Estimated by a model fitted to DFT

estimated r²SCAN+rVV10 predicts that a film of pyrite-type PdAs2(100) on orthorhombic CrB(010) has a work of separation of 3.1 J/m^2.
estimated r²SCAN+rVV10 predicts that a film of cubic YB12(111) on cubic TiIr3(111) has a work of separation of 6 J/m^2.